# Approximate values from a learned model for known or invented materials

[ML-r2SCAN] In31AsO48 (R3), absolute temperature 300 K: isotopically pure lattice thermal conductivity = 6 W/(m K)
[ML-r2SCAN] Sc2Sb2O7Br2 (C2/m): shear modulus = 42 GPa